Q: What does ML-r2SCAN+rVV10 give for CuRu4Rh2Te12 (copper ruthenium rhodium telluride) (space group No. 8)?
A: The estimated electronic band gap is 0.00 eV.

Task: estimate the ML-r2SCAN+rVV10 result for TlBr2 (thallium bromide) (space group No. 12).
Answer: estimated electronic band gap 1.82 eV

Q: What does ML-r2SCAN give for Mg3GaN3 (magnesium gallium nitride) (space group No. 10)?
A: The estimated electronic band gap is 1.86 eV.

Task: estimate the ML-r2SCAN+rVV10 result for K2NaI3 (potassium sodium iodide) (space group No. 71).
Answer: estimated electronic band gap 4.39 eV

Q: What does ML-r2SCAN+rVV10 give for SiYPO5 (space group No. 19)?
A: The estimated electronic band gap is 5.01 eV.

Task: estimate the ML-r2SCAN result for intermetallic Hf4In5Al (space group No. 83).
Answer: estimated electronic band gap 0.00 eV

Task: estimate the ML-r2SCAN+rVV10 result for Ba3SrCa4Sn8P8 (space group Amm2).
Answer: estimated electronic band gap 0.00 eV

Q: What does ML-r2SCAN give for Ag5BiO4 (space group C2/m)?
A: The estimated electronic band gap is 0.19 eV.

Q: What does ML-r2SCAN give for Zn2Si2SbP3 (space group No. 5)?
A: The estimated electronic band gap is 1.17 eV.

Task: estimate the ML-r2SCAN+U result for Mg4NiMn3Te8 (magnesium nickel manganese telluride) (space group No. 21).
Answer: estimated electronic band gap 0.75 eV

Task: estimate the ML-r2SCAN result for SrTiOF4 (space group Pbcm).
Answer: estimated electronic band gap 3.87 eV

Q: What does ML-r2SCAN give for Sc3SiBHN5 (space group No. 2)?
A: The estimated electronic band gap is 2.01 eV.